GaPt6Ba2 [P-3m1, trigonal] was studied in ML-r²SCAN, where its states at Fermi level with spin-orbit coupling equals 0.399 per eV per atom.
Within ML-r²SCAN+U, CoBi4O7 [Cmcm] (at 300 K) is found to have an isochoric heat capacity of 2.23 MJ/(m³ K).
V3Ge2O8 [Pm, monoclinic] was studied in ML-r²SCAN+U, where its largest atomic moment equals 1.74 μB.
Within ML-r²SCAN+D4, In2GeI2 [R-3m, rhombohedral] is found to have a density of 5.26 g/cm³.
Within ML-r²SCAN+rVV10, InAl2Ca3As5 [I-42d, tetragonal] is found to have a vibrational free energy (200 K) of 8.0 meV/atom.
Within ML-r²SCAN and r²SCAN+rVV10, Sn2HfSeS3 [P6_3/mmc, hexagonal] is found to have a reflectance below the gap of 0.279.
Within ML-r²SCAN+U shifted to the HSE06 gap, Co10Ge3O16 [R-3m, rhombohedral] is found to have an onset of direct absorption at 10 per μm of 4.66 eV.
Within ML-r²SCAN+rVV10, Ag8Cd4Pd3ReSe12S4 [P3m1] is found to have a lead of parallel spins over the best other order of -2 meV per magnetic atom.
Within ML-r²SCAN+rVV10 and r²SCAN, BaCaZnP2 [Cmc21] is found to have a largest longitudinal e of 1.12 C/m².
Sn2Cd3O7 [Cmc2_1, orthorhombic] (at 300 K) was studied in ML-r²SCAN, where its lattice thermal conductivity (c) equals 3.32 W/(m K).
CuNiCa2 [Amm2, orthorhombic] was studied in ML-r²SCAN, where its states at the Fermi level equals 0.458 per eV per atom.
Pb2Bi5CdBrO10 [P2_1/m, monoclinic] was studied in ML-r²SCAN+rVV10 and r²SCAN, where its hole Frohlich coupling equals 4.1.
Within ML-r²SCAN, Nb14CrOs2W4 [P63/mmc] (remark: probably metallic, and in good metals electrons carry most of the heat) is found to have a minimum lattice thermal conductivity of 0.89 W/(m K).
Within ML-r²SCAN+U, Pd4ZnSr3F24 [R-3, rhombohedral] (at 300 K) is found to have a tunnelling percent of conductivity of 33.6.
Within ML-r²SCAN, Cd2ClF3 [Cmcm, orthorhombic] is found to have a gap slope with pressure of 25 meV/GPa.
Within ML-r²SCAN, Zn2Ca8As5Cl5 [P1, triclinic] (at 300 K) is found to have a frequency below which heat is carried (90%) of 138 cm-1.
CuLa3O6 [Cmc2_1, orthorhombic] was studied in ML-r²SCAN shifted to the HSE06 gap, where its refractive index at 589 nm equals 2.39.
CsTaAs2O8 [I-4m2, tetragonal] was studied in ML-r²SCAN + spin-orbit coupling, where its conduction spin splitting equals 5.2 meV.
Within ML-r²SCAN+rVV10, MnSb2N4H8S4 [C2/c, monoclinic] is found to have a distance to the next valence band of its spin of 0.053 eV.
SrYAgTe2S [Cmcm] was studied in ML-r²SCAN + spin-orbit coupling, where its conduction spin splitting coefficient α equals 0.0000 eV Å.
Bi2Au2CaSr [P-3m1, trigonal] was studied in ML-r²SCAN+rVV10, where its states at the Fermi level equals 0.0458 per eV per atom.
Within ML-r²SCAN+rVV10, WScP3 [I4/mmm, tetragonal] is found to have a volume of 16.5 Å³/atom.
Y3SnN [Pm-3m] was studied in ML-r²SCAN, where its plasmonic quality −ε1/ε2 at 633 nm equals 0.19.
CrTlP2Se7 [C2, monoclinic] was studied in ML-r²SCAN + spin-orbit coupling, where its valence spin splitting equals 20.94 meV.